{"formula": "Ba3Zr/a-Al2O3 interface", "xc": "ML-r²SCAN", "remark": "a learned potential made the glass; this method failed a lab check", "WF_eff [eV]": 3.27}
{"formula": "MgSc/a-ZrO2 interface", "xc": "ML-r²SCAN", "remark": "a learned potential made the glass; this method failed a lab check", "WF_eff [eV]": 3.54}
{"formula": "crystalline BiMn/a-Al2O3 interface, with 4.5 interfacial O atoms per nm²", "xc": "ML-r²SCAN", "remark": "a learned potential made the glass; this method failed a lab check", "WF_eff [eV]": 4.93}
{"formula": "Re3Ag/a-Al2O3 interface", "xc": "ML-r²SCAN", "remark": "a learned potential made the glass; this method failed a lab check", "WF_eff [eV]": 4.13}
{"formula": "Ca3Zn/a-ZrO2 interface, with 7 interfacial O atoms per nm²", "xc": "ML-r²SCAN", "remark": "a learned potential made the glass; this method failed a lab check", "WF_eff [eV]": 3.54}
{"formula": "Tl3Sc on amorphous HfO2", "xc": "ML-r²SCAN", "remark": "a learned potential made the glass; this method failed a lab check", "WF_eff [eV]": 3.45}
{"formula": "W3Pd/a-ZrO2 interface", "xc": "ML-r²SCAN", "remark": "a learned potential made the glass; this method failed a lab check", "WF_eff [eV]": 4.16}
{"formula": "Re3Al/a-HfO2 interface", "xc": "ML-r²SCAN", "remark": "a learned potential made the glass; this method failed a lab check", "WF_eff [eV]": 3.81}
{"formula": "CaTa/a-SiO2 interface", "xc": "ML-r²SCAN", "remark": "a learned potential made the glass; this method failed a lab check", "WF_eff [eV]": 2.96}
{"formula": "crystalline MoTa/a-Al2O3 interface", "xc": "ML-r²SCAN", "remark": "a learned potential made the glass; this method failed a lab check", "WF_eff [eV]": 4.15}
{"formula": "crystalline Ti3AlN4/a-HfO2 interface, with 4.5 interfacial O atoms per nm²", "xc": "ML-r²SCAN", "remark": "a learned potential made the glass; this method failed a lab check", "WF_eff [eV]": 4.84}
{"formula": "Ba3Ru/a-SiO2 interface", "xc": "ML-r²SCAN", "remark": "a learned potential made the glass; this method failed a lab check", "WF_eff [eV]": 2.79}
{"formula": "Ta3Mg/a-HfO2 interface", "xc": "ML-r²SCAN", "remark": "a learned potential made the glass; this method failed a lab check", "WF_eff [eV]": 3.37}
{"formula": "W3La on amorphous Al2O3", "xc": "ML-r²SCAN", "remark": "a learned potential made the glass; this method failed a lab check", "WF_eff [eV]": 3.43}
{"formula": "NiSn/a-SiO2 interface", "xc": "ML-r²SCAN", "remark": "a learned potential made the glass; this method failed a lab check", "WF_eff [eV]": 4.38}
{"formula": "AlY on amorphous ZrO2", "xc": "ML-r²SCAN", "remark": "a learned potential made the glass; this method failed a lab check", "WF_eff [eV]": 3.59}
{"formula": "Ru3Sr/a-Al2O3 interface, with 2 interfacial O atoms per nm²", "xc": "ML-r²SCAN", "remark": "a learned potential made the glass; this method failed a lab check", "WF_eff [eV]": 3.34}
{"formula": "Ba3Sb on amorphous Al2O3", "xc": "ML-r²SCAN", "remark": "a learned potential made the glass; this method failed a lab check", "WF_eff [eV]": 3.19}
{"formula": "AlCr on amorphous HfO2", "xc": "ML-r²SCAN", "remark": "a learned potential made the glass; this method failed a lab check", "WF_eff [eV]": 3.47}
{"formula": "Sc3Tl on amorphous Al2O3", "xc": "ML-r²SCAN", "remark": "a learned potential made the glass; this method failed a lab check", "WF_eff [eV]": 3.47}
{"formula": "Al3La/a-HfO2 interface", "xc": "ML-r²SCAN", "remark": "a learned potential made the glass; this method failed a lab check", "WF_eff [eV]": 3.36}
{"formula": "AuSi/a-ZrO2 interface", "xc": "ML-r²SCAN", "remark": "a learned potential made the glass; this method failed a lab check", "WF_eff [eV]": 4.07}
{"formula": "TiSi3/a-Al2O3 interface, with 7 interfacial O atoms per nm²", "xc": "ML-r²SCAN", "remark": "a learned potential made the glass; this method failed a lab check", "WF_eff [eV]": 4.40}
{"formula": "Y3Ti/a-Al2O3 interface, with 7 interfacial O atoms per nm²", "xc": "ML-r²SCAN", "remark": "a learned potential made the glass; this method failed a lab check", "WF_eff [eV]": 3.14}